{"formula": "GeTeAsPdS5", "sg": "#12", "xc": "ML-r²SCAN+rVV10", "bulk modulus [GPa]": 34.9}
{"formula": "ScTe2AsSe", "sg": "#81", "xc": "ML-r²SCAN+rVV10", "bulk modulus [GPa]": 29.9}
{"formula": "OsMoB4", "sg": "#187", "xc": "ML-r²SCAN", "bulk modulus [GPa]": 327}
{"formula": "AlHgS2", "sg": "#147", "xc": "ML-r²SCAN", "bulk modulus [GPa]": 26.0}
{"formula": "Mg3CdBe5", "sg": "P-62m", "xc": "ML-r²SCAN", "bulk modulus [GPa]": 73}
{"formula": "Fe29Tb4Si5", "sg": "#12", "xc": "ML-r²SCAN", "bulk modulus [GPa]": 135}
{"formula": "TcY6SrSi8O28", "sg": "#1", "xc": "ML-r²SCAN", "bulk modulus [GPa]": 111}
{"formula": "BiSm2TbSb2O9", "sg": "#10", "xc": "ML-r²SCAN+rVV10", "bulk modulus [GPa]": 98}
{"formula": "BiSbS4", "sg": "#36", "xc": "ML-r²SCAN", "bulk modulus [GPa]": 20.8}
{"formula": "OsAsS", "sg": "Pbca", "xc": "ML-r²SCAN+rVV10", "bulk modulus [GPa]": 190}
{"formula": "SnSr3GeO7", "sg": "#107", "xc": "ML-r²SCAN", "bulk modulus [GPa]": 139}
{"formula": "AlIn3Ca12", "sg": "#123", "xc": "ML-r²SCAN", "bulk modulus [GPa]": 27.3}
{"formula": "Ga3Rh2P10", "sg": "#7", "xc": "ML-r²SCAN", "bulk modulus [GPa]": 118}
{"formula": "BaDy2In2Te2Pb", "sg": "#215", "xc": "ML-r²SCAN", "bulk modulus [GPa]": 44.5}
{"formula": "SnSc16As11", "sg": "#81", "xc": "ML-r²SCAN", "bulk modulus [GPa]": 87}
{"formula": "Al8CoMg2", "sg": "#123", "xc": "ML-r²SCAN", "bulk modulus [GPa]": 85}
{"formula": "ThZr21Ti2O48", "sg": "Pna21", "xc": "ML-r²SCAN", "bulk modulus [GPa]": 193}
{"formula": "Mo2WTe2Se4", "sg": "#1", "xc": "ML-r²SCAN+rVV10", "bulk modulus [GPa]": 45.2}
{"formula": "GaCd2SbS2", "sg": "#156", "xc": "ML-r²SCAN+rVV10", "bulk modulus [GPa]": 59}
{"formula": "Li5NaF6", "sg": "#12", "xc": "ML-GGA-PBEsol", "bulk modulus [GPa]": 62}
{"formula": "Ca2Rh3IrAs4", "sg": "P-4m2", "xc": "ML-r²SCAN", "bulk modulus [GPa]": 132}
{"formula": "SnTh2Se", "sg": "#166", "xc": "ML-r²SCAN", "bulk modulus [GPa]": 83}
{"formula": "AlSi3Ni9Pt", "sg": "#147", "xc": "ML-r²SCAN", "bulk modulus [GPa]": 215}
{"formula": "Rh5Cu3In2Sc3Mg5Y2", "sg": "#216", "xc": "ML-r²SCAN", "bulk modulus [GPa]": 102}
{"formula": "Hf6MoSb2", "sg": "P-62m", "xc": "ML-r²SCAN", "bulk modulus [GPa]": 128}
{"formula": "Au3Co3UGe2", "sg": "#13", "xc": "ML-GGA-PBEsol", "bulk modulus [GPa]": 158}
{"formula": "IrRh4Mn", "sg": "#65", "xc": "ML-r²SCAN", "bulk modulus [GPa]": 254}
{"formula": "Bi6InTe4", "sg": "Cmcm", "xc": "ML-r²SCAN", "bulk modulus [GPa]": 31.9}
{"formula": "Mn8Ca8SrGe7Se24", "sg": "#2", "xc": "ML-r²SCAN+rVV10", "bulk modulus [GPa]": 47.4}
{"formula": "Rh2P2S6", "sg": "C2/m", "xc": "ML-r²SCAN+rVV10", "bulk modulus [GPa]": 38.6}
{"formula": "Pd3Hf2P3", "sg": "#62", "xc": "ML-r²SCAN", "bulk modulus [GPa]": 161}
{"formula": "InScSr2Se5", "sg": "#36", "xc": "ML-r²SCAN+rVV10", "bulk modulus [GPa]": 44.9}